Properties predicted by machine learning for possibly hypothetical materials (not first-principles results):

formula  space group  theory  result
radium gallium hydride RaGaH5  No. 4  ML-r²SCAN  n-type DOS effective mass 1.1 m₀
calcium tin oxide CaSnO3  No. 194  ML-GW (G0W0 from r2SCAN)  estimated minimum direct band gap 4.5 eV